{"compound": "(Po,P)Ox-inserted amorphous SiO2/HfO2 (inserted cations: 75% Po, 25% P)", "method": "ML-r²SCAN", "remark": "a learned potential made the glass; this method failed a lab check; the HfO2 is largely crystalline", "threshold voltage shift [V]": -0.980}
{"compound": "(Pr,Sr)Ox-inserted amorphous SiO2/HfO2 (inserted cations: 75% Pr, 25% Sr)", "method": "ML-r²SCAN", "remark": "a learned potential made the glass; this method failed a lab check; the HfO2 is largely crystalline", "threshold voltage shift [V]": -0.798}
{"compound": "amorphous SiO2/HfO2 with an oxide layer of 75% Ag and 25% Ho", "method": "ML-r²SCAN", "remark": "a learned potential made the glass; this method failed a lab check; the HfO2 is largely crystalline", "threshold voltage shift [V]": -0.878}
{"compound": "(Ta,Bi)Ox-inserted amorphous SiO2/HfO2 (inserted cations: 75% Ta, 25% Bi)", "method": "ML-r²SCAN", "remark": "a learned potential made the glass; this method failed a lab check; the HfO2 is largely crystalline", "threshold voltage shift [V]": -0.369}